Estimated by a model fitted to DFT

When substitutional Be on the Hf site with In on the Hf sublattice as its nearest neighbour in m-HfO2 is calculated with ML-estimated HSE06 (remark: shallow levels aren't counted), the +2/+1 charge-state transition energy above the VBM is 0.26 eV.
We ran ML-estimated HSE06 on substitutional Mg on the C site next to interstitial Cr in 4H-SiC (space group P63mc) (remark: shallow levels aren't counted) and found that its transition level above valence band (0/-1) is 2.47 eV.